Surrogate-model predictions

ML-r²SCAN+rVV10 gives rutile-type ZnF2(100) with a Ta(110) overlayer (remark: this method has passed no lab check, and failed one on pairs that react) an ideal work of separation (W_sep) of 2.32 J/m².